Estimates, from a fitted model

For each compound: ML-estimated volume per atom [Å³]; ML-estimated shear modulus μ [GPa]; ML-estimated melting point [K]; ML-estimated coefficient of linear thermal expansion [10⁻⁶/K]; ML-estimated Debye temperature Θ_D [kelvin]
Ti0.75Hf2.25H2O7 | 10.5, 69, 1542, 7.2, 450
Mg6Si7Pt16 | 15.1, 68, 1586, 11.5, 280
Al$_{0.1}$Fe$_{1.9}$TeO$_{6}$ | 10.7, 92, 1483, 7.0, 580
Cl$_{18}$Cs$_{2}$H$_{6}$OSi$_{12}$ | 26, 4.90, 368, 31.2, 170
Ba$_{3}$In$_{2}$P$_{4}$S$_{16}$ | 25, 14.6, 1159, 13.6, 230
CoCsO | 24, 13.4, 1166, 21.5, 180
SrCrAg2F7 | 14.3, 20.1, 1018, 20.3, 260
Al$_{3}$CeDy$_{12}$In$_{3}$S$_{29}$ | 22, 31.4, 1588, 10.6, 290